{"compound": "Ga2Te3", "space_group": "Cc", "system": "interstitial Ga", "method": "ML-r2SCAN with HSE06 band edges", "remark": "further charges may be stable", "(0/−) thermodynamic transition level above the valence band edge [eV]": 1.31}
{"compound": "Pb2SiO4", "space_group": "#2", "system": "manganese on the silicon site (Mn_Si)", "method": "ML-r2SCAN with HSE06 band edges", "remark": "further charges may be stable", "(0/−) thermodynamic transition level above the valence band edge [eV]": 1.89}